Machine-learning estimates, not calculations

θ-Al2O3 [C2/m], Lu on Al's site next to interstitial F
functional: estimated HSE06
remark: shallow levels aren't counted
transition level ε(0/+) measured down from the CBM: 6.01 eV

4H-SiC [P63mc], Br on C's site next to C on Si's site
functional: ML-estimated HSE06
remark: shallow levels aren't counted
transition level ε(2+/3+) measured down from the CBM: 2.02 eV